Learned estimates of DFT results for materials that may not exist (not first-principles results):

crystal, functional, remark, result
amorphous Hf0.7Ti0.3O2 on GaN, ML-r²SCAN with hybrid band edges, a learned potential made the glass; this method failed a lab check, conduction band offset (Hf0.7Ti0.3O2 minus GaN) 1.3 eV
InGaSb2 channel with an amorphous ZnO dielectric, ML-r²SCAN with hybrid band edges, a learned potential made the glass; this method failed a lab check, conduction band offset (ZnO minus InGaSb2) 0.4 eV